Calculated results with some random noise added

formula; symmetry; case; theory; remark; result
α-Al2O3; -; complex of calcium in place of one aluminum atom and interstitial hydrogen; approximate HSE06; -; binding energy (positive if they attract) (Ca_Al(-1) + H_i(-1) → Ca_Al–H_i(-2)) -0.29 eV
Ti; P63/mmc; vacancy-mediated Mo diffusion, hcp, on Ti's site, paired with a vacancy of Ti; approximate r2SCAN; -; activation energy for migration (in all three dimensions) 0.58 eV
diamond cubic Si; Fd-3m; Ag occupying one Si site adjacent to an interstitial H atom; approximate HSE06; -; fixed-charge binding energy for Ag_Si(0) + H_i(+1) → Ag_Si–H_i(+1) 1.38 eV
HfO2; Pca21; Mg_Hf substitutional defect as a nearest neighbour of Al occupying one Hf site; approximate HSE06; -; binding energy (positive if they attract) (Fermi level at mid-gap) 0.02 eV
zinc-blende GaAs; -; interstitial H beside a Ga atom occupying an As site; approximate HSE06; -; binding energy associated with Ga_As(-1) + H_i(+1) → Ga_As–H_i(0) 1.18 eV
zinc-blende GaSb; F-43m; substitutional Ga on the Sb site paired with a single Ga atom replacing Sb at nearest-neighbour distance; approximate HSE06; Ga_Sb(-1) may not be converged; association energy for Ga_Sb(-2) + Ga_Sb(-1) → Ga_Sb–Ga_Sb(-3) -0.34 eV
HfZrO4; Pc; one Sc atom in place of a host Hf atom adjacent to Sc at a site normally held by Hf, an ordered alloy; approximate HSE06; -; transition level below conduction band (0/-2) 4.18 eV
zinc-blende BN; -; C on the B sublattice immediately neighbouring one Mg atom in place of a host B atom; approximate HSE06; -; binding energy (positive if they attract) (between neutral defects) 5.73 eV
rhombohedral LaAlO3; -; calcium at a lanthanum site paired with a magnesium atom occupying an aluminum site; approximate HSE06; the host may rearrange around Ca_La–Mg_Al(+2); binding energy of the pair in charge state +2 1.19 eV
WS2; -; interstitially diffusing Sb in the 0 charge state, bulk 2H, unpaired electrons: 1; approximate r2SCAN; r2SCAN's barrier changed by -0.34 eV from the smaller supercell to the larger, so it may not be converged in the cell's size; energy barrier for diffusion (excluding formation) (within the (0 0 1) plane) 0.97 eV
hexagonal La2O3; -; La vacancy paired with the Sr_La substitutional defect at nearest-neighbour distance; approximate HSE06; -; stabilization energy of the pair in Sr_La(-1) + v_La(-3) → Sr_La–v_La(-4) -0.53 eV
wurtzite GaN; P63mc; Fe on Ga's site next to Li on Ga's site; approximate HSE06; -; 0/-1 transition level relative to the CBM (downward) 3.45 eV
4H-SiC; -; single O interstitial as a nearest neighbour of the P_Si substitutional defect; approximate HSE06; -; binding energy of the neutral pair 0.69 eV
wurtzite AlN; -; Ti-on-Al substitution immediately neighbouring the Y-on-Al substitution; approximate HSE06; -; 0/-1 thermodynamic level (from VBM) 4.84 eV
diamond; -; extra C atom between lattice sites in the first coordination shell of O occupying one C site; approximate HSE06; -; binding energy in the neutral charge state 9.52 eV
fluorite CaF2; -; substitutional sodium on the calcium sublattice beside sodium on the calcium site; approximate HSE06; -; fixed-charge binding energy for Na_Ca(0) + Na_Ca(+1) → Na_Ca–Na_Ca(+1) 0.55 eV
garnet Y3Al5O12; -; As on interstitial sites with charge -1; approximate r2SCAN; "In r2SCAN a form with the displaced host atom further from the guest, or the host further rearranged, lies up to 0.4 eV below the lowest compact form; The lowest form's or the saddle's largest moves, in the smaller cell and then in HSE06, add up to over 0.8 Å, so HSE06's value is less sure"; rate-limiting migration barrier (in all three dimensions) 0.87 eV
ZnTe; -; W_int with charge 0, zinc-blende, unpaired electrons: 4; approximate r2SCAN; The search reached its limit of time before it had tried every likely hop, so a lower path is likelier than usual; migration barrier (in all three dimensions) 0.3 eV
α-quartz SiO2; -; B on Si's site next to C on Si's site; approximate HSE06; -; distance of the 0/-1 level below the conduction band 4.8 eV
NiSi2; Fm-3m; vacancy-mediated Mg diffusion, fluorite-type, on Ni's site, paired with a vacancy of Ni; approximate r2SCAN; "In r2SCAN the search met a form with two or more host atoms on other elements' sites, 2.6 eV under the path's top; The r2SCAN search in 96 sites also met a path whose top is at only about 3.5 eV"; energy barrier for diffusion (excluding formation) (in all three dimensions) 3.71 eV
β-Ga2O3; C2/m; Zr on the Ga sublattice in the first coordination shell of the O monovacancy; approximate HSE06; at or just beyond a band edge in HSE06; transition level above valence band (0/-1) 4.7 eV
HfSiO4; I41/amd; migration of interstitial Sn, zircon-type, charge +4; approximate r2SCAN; -; kinetic barrier to long-range diffusion (along [0 0 1]) 1.28 eV
ZrSiO4; I41/amd; interstitial H next to interstitial H; approximate HSE06; -; binding energy (positive if they attract) (H_i(-1) + H_i(+1) → H_i–H_i(0)) 1.34 eV
zinc-blende SiGe; -; P on Si's site next to P on Si's site, an ordered alloy; approximate HSE06; "P_Si–P_Si(0) can rearrange into a lower defect; P_Si–P_Si can rearrange into a lower defect; at or just beyond a band edge in HSE06"; +1/0 level, VBM-referenced 1.24 eV
InGaZnO4; P2/m; Al on Zn's site next to a vacancy of In, an ordered alloy; approximate HSE06; Al_Zn–v_In can rearrange into a lower defect; transition level above valence band (-1/-2) 1.4 eV
monoclinic ZrO2; -; complex of F substituting for O and a missing O atom; approximate HSE06; -; +1/0 thermodynamic level (from VBM) 4.5 eV
bulk 2H-WSe2; -; H atom at an interstitial site beside a H atom at an interstitial site; approximate HSE06; -; neutral complex dissociation energy 1.73 eV
bixbyite In2O3; -; Ga replacing an In atom paired with a missing In atom; approximate HSE06; -; stabilization energy of the pair in Ga_In(0) + v_In(-3) → Ga_In–v_In(-3) -0.12 eV
wurtzite ZnO; -; nearest-neighbour configuration of a single Zn vacancy and the Sn_Zn substitutional defect; approximate HSE06; -; transition level above valence band (+2/+1) 0.62 eV
In0.5Ga0.5As, with In and Ga in alternate (001) planes (the real alloy is mostly random); -; Si interstitial carrying total charge +2; approximate r2SCAN; -; migration barrier (within the (0 0 1) plane) 1.33 eV
Ge-I; -; tin in place of one germanium atom paired with a missing germanium atom; approximate HSE06; -; binding energy with pair and constituents neutral 0.29 eV
rutile GeO2; P42/mnm; vacancy of Ge next to a vacancy of O; approximate HSE06; "v_Ge–v_O can rearrange into a lower defect; v_Ge(0) can rearrange into a lower defect; the host may rearrange around v_Ge(0); v_Ge can rearrange into a lower defect"; neutral binding energy 4.67 eV